Estimated by a model fitted to DFT

{"formula": "rutile GeO2", "sg": "P42/mnm", "case": "Ti in place of one Ge atom next to a Cu_i interstitial", "xc": "estimated HSE06", "complex binding energy, Ti_Ge(0) + Cu_i(+2) → Ti_Ge–Cu_i(+2) [eV]": 0.16}
{"formula": "tetragonal SrTiO3", "case": "interstitial F atom [+1]", "xc": "ML-HSE06", "migration enthalpy [eV]": 2.12}
{"formula": "α-Al2O3", "sg": "R-3c", "case": "Hf on the Al sublattice and Sc on the Al sublattice side by side", "xc": "surrogate HSE06", "binding energy (positive if they attract) (Hf_Al(-2) + Sc_Al(0) → Hf_Al–Sc_Al(-2)) [eV]": 1.38}
{"formula": "CdTe", "case": "Pd atom at an interstitial site in the +1 charge state, zinc-blende", "xc": "ML-estimated r2SCAN", "long-range migration barrier [eV]": 0.36}
{"formula": "HfSiO4", "case": "Fe in interstitial configuration in the +2 charge state, zircon-type", "xc": "ML-predicted r2SCAN", "activation energy for migration [eV]": 0.67}
{"formula": "monoclinic ZrO2", "case": "vacancy on the O site next to a V_Zr vacancy", "xc": "estimated HSE06", "charge-neutral pair binding energy [eV]": 5.96}
{"formula": "germanium", "case": "As on the Ge sublattice and an interstitial Li atom side by side", "xc": "ML-predicted HSE06", "equilibrium binding energy at the conduction band's bottom [eV]": 0.05}
{"formula": "2H-AlN", "case": "complex of a S_N substitution and a Mn_i interstitial", "xc": "ML-predicted HSE06", "remark": "shallow levels aren't counted", "+2/+1 ionization level above the VBM [eV]": 2.58}
{"formula": "InGaZnO4", "sg": "P2/m", "case": "substitutional Cd on the Ga site in the first coordination shell of substitutional Al on the Zn site, an ordered alloy", "xc": "ML-HSE06", "remark": "shallow levels aren't counted", "transition level above valence band (+1/0) [eV]": 0.32}
{"formula": "3C-SiC", "sg": "F-43m", "case": "Si replacing a C atom beside Au on the C site", "xc": "ML-predicted HSE06", "pair binding energy at total charge +1 [eV]": 0.77}
{"formula": "HfZrO4", "sg": "Pc", "case": "P on the Hf sublattice and the B-on-Hf substitution side by side, an ordered alloy", "xc": "estimated HSE06", "remark": "shallow levels aren't counted", "transition level below conduction band (0/-2) [eV]": 1.22}
{"formula": "anatase TiO2", "case": "B replacing a Ti atom next to an In atom occupying a Ti site", "xc": "ML-HSE06", "remark": "shallow levels aren't counted", "thermodynamic charge transition level (+1/0) from the valence band [eV]": 0.72}
{"formula": "GaAs", "case": "Ge_i^+1, zinc-blende", "xc": "ML-predicted HSE06", "rate-limiting migration barrier [eV]": 0.87}
{"formula": "wurtzite GaN", "case": "nearest-neighbour configuration of the I-on-N substitution and the W-on-Ga substitution", "xc": "ML-estimated HSE06", "remark": "shallow levels aren't counted", "depth of the +1/0 level below the CBM [eV]": 0.37}
{"formula": "MgO", "sg": "Fm-3m", "case": "interstitial Fe and Al on the Mg sublattice side by side", "xc": "surrogate HSE06", "remark": "shallow levels aren't counted", "0/-1 level below the conduction band minimum [eV]": 0.03}
{"formula": "zinc-blende GaSb", "case": "substitutional Cd on the Ga site directly beside a single C atom replacing Sb", "xc": "ML-HSE06", "binding energy for C_Sb(-1) + Cd_Ga(-1) → C_Sb–Cd_Ga(-2) [eV]": 0.02}
{"formula": "β-Ga2O3", "case": "Hf at a site normally held by Ga next to Mo on the Ga sublattice", "xc": "ML-estimated HSE06", "remark": "shallow levels aren't counted", "position of the +2/+1 level above the VBM [eV]": 2.75}
{"formula": "La2O3", "sg": "P-3m1", "case": "Br hopping via vacancies, hexagonal, on O's site, paired with a vacancy of O, charge -1", "xc": "ML-HSE06", "migration enthalpy [eV]": 3.1}
{"formula": "garnet Y3Al5O12", "case": "In_int(+3)", "xc": "ML-estimated r2SCAN", "migration barrier [eV]": 1.12}
{"formula": "c-In2O3", "case": "complex of Zn at an In site and a vacancy on the In site", "xc": "surrogate HSE06", "binding energy of the -4 complex [eV]": -0.97}
{"formula": "cuprite Cu2O", "case": "sulfur in place of one oxygen atom next to a V_Cu vacancy", "xc": "ML-HSE06", "binding energy (positive if they attract) (S_O(0) + v_Cu(0) → S_O–v_Cu(0)) [eV]": 1.34}
{"formula": "polar orthorhombic HfO2", "case": "Te in place of one O atom paired with a vacancy on the O site", "xc": "ML-HSE06", "remark": "shallow levels aren't counted", "E_C − ε(-2/-4) [eV]": 0.37}
{"formula": "zinc-blende GaP", "sg": "F-43m", "case": "Mg replacing a Ga atom paired with an extra, interstitial F atom", "xc": "estimated HSE06", "remark": "shallow levels aren't counted", "0/-2 level below the conduction band minimum [eV]": 1.38}
{"formula": "Si", "case": "O in an interstitial position complexed with vanadium in an interstitial position", "xc": "ML-estimated HSE06", "E_bind (isolated defects minus complex) for O_i (q = 0) + vanadium_i (q = 0) → (O_i–vanadium_i) (q = 0) [eV]": 0.66}
{"formula": "beta-Si3N4", "case": "Ag_Si-Re_Si complex", "xc": "ML-estimated HSE06", "remark": "shallow levels aren't counted", "thermodynamic -1/-2 level above the valence band [eV]": 2.83}
{"formula": "2H-WSe2", "sg": "P63/mmc", "case": "single Ti atom replacing W and Mg substituting for W on neighbouring sites", "xc": "estimated HSE06", "remark": "shallow levels aren't counted", "-1/-2 level below the conduction band minimum [eV]": 0.65}
{"formula": "alpha-SnO", "sg": "P4/nmm", "case": "1NN complex of Zr occupying one Sn site with an extra Cr atom between lattice sites", "xc": "ML-estimated HSE06", "stabilization energy of the pair in Zr_Sn(0) + Cr_i(+2) → Zr_Sn–Cr_i(+2) [eV]": 0.26}
{"formula": "zircon, ZrSiO4", "case": "Fe atom at an interstitial site carrying total charge +2", "xc": "ML-estimated HSE06", "kinetic barrier to long-range diffusion [eV]": 0.51}
{"formula": "CaF2", "sg": "Fm-3m", "case": "Sc migration by the interstitial mechanism, fluorite-type, charge +3", "xc": "surrogate r2SCAN", "energy barrier for diffusion (excluding formation) [eV]": 2.58}
{"formula": "alpha-quartz SiO2", "sg": "P3221", "case": "Ge_Si-Cu_i complex", "xc": "ML-HSE06", "pair binding energy for a Fermi level at mid-gap [eV]": 0.1}
{"formula": "C", "sg": "Fd-3m", "case": "nearest-neighbor pair of substitutional Li on the C sublattice and a B_C substitution", "xc": "ML-estimated HSE06", "remark": "shallow levels aren't counted", "0/-1 level, VBM-referenced [eV]": 2.14}
{"formula": "LaAlO3", "case": "+2 state of Au(i), rhombohedral", "xc": "ML-r2SCAN", "migration barrier [eV]": 1.86}